formula & symmetry & method & m*_DOS,h [m₀] \\
\hline
Fr2CdV2O6Cl2 & #8 & ML-r2SCAN & 7 \\